A fitted model's guesses for materials that may not exist

When Sc2Zr3Ag2 in C2/m is calculated with ML-DFT-r2SCAN, the absorption of a small sphere in water (700 to 1350 nm) is 4.5 μm²/μm³.